Surrogate-model predictions

At the ML-r2SCAN level, the +1 state of P(i) in cuprite Cu2O shows a migration barrier of 0.86 eV.

According to ML-estimated r2SCAN, vacancy-mediated In diffusion in ZrO2 (P42/nmc) (tetragonal, on Zr's site, paired with a vacancy of Zr, charge -5) has a migration energy of 2.57 eV.